These calculated values have been blurred a little, so none is exact

[approximate HSE06] θ-Al2O3 [C2/m], complex of N at an O site and Si at an Al site: binding energy of the +2 complex = -0.43 eV
[approximate HSE06] β-Ga2O3, vacant O site beside Be in place of one Ga atom: complex binding energy with E_F at the conduction band's bottom = 0.18 eV